Estimated by a model fitted to DFT

Ge diffusing interstitially in zinc blende boron monoarsenide (charge state 0) was studied in ML-r²SCAN, where its migration barrier equals 1.35 eV. B diffusing interstitially in monoclinic hafnium dioxide (charge state -1) was studied in ML-predicted HSE06, where its migration barrier equals 1.75 eV.